orthorhombic MoP<sub>2</sub>(021)/orthorhombic BaZnF<sub>4</sub>(010) by ML-r²SCAN+rVV10 (remark: this method failed a lab check) => work of separation 0.36 J/m²
Li<sub>2</sub>Mg<sub>15</sub>Cu<sub>15</sub>O<sub>4</sub> (space group C2/m, no. 12) by ML-r2SCAN => plasma energy in r2SCAN 4.29 eV
C<sub>15</sub>H<sub>13</sub>ClO<sub>3</sub>S (space group P2<sub>1</sub>, no. 4) by ML-r²SCAN+rVV10 => mean electron mass 7.8 electron masses
ZnSiAs<sub>2</sub>(010) slab (space group Pmc2<sub>1</sub>, no. 26) by an ML model of the study of adsorption in HSE06+D4 (starting from r²SCAN's structures) => adsorption energy of CO by HSE06+D4 -0.48 eV
Ba<sub>2</sub>MnTe<sub>3</sub> (space group Pnma, no. 62), evaluated at temperature T = 300 K by ML-r²SCAN+rVV10 => isotopically pure lattice thermal conductivity 1.39 W/(m K)
Ge<sub>29</sub>As<sub>11</sub>S<sub>60</sub> glass by ML-r²SCAN with HSE06's shift (remark: a learned potential made the glass; this method failed a lab check) => predicted Tauc gap 2.05 eV
Al<sub>2</sub>O<sub>3</sub> covered by Ti<sub>3</sub>V, with 4.5 O/nm² at the interface by ML-r2SCAN (remark: a learned potential made the glass) => unrelaxed work of separation 2.93 J/m²
Si<sub>0.67</sub>Mg<sub>0.29</sub>B<sub>0.04</sub>O<sub>0.935</sub>N<sub>0.503</sub> glass by ML-r²SCAN+rVV10 (remark: a learned potential made the glass) => Young's modulus 129 GPa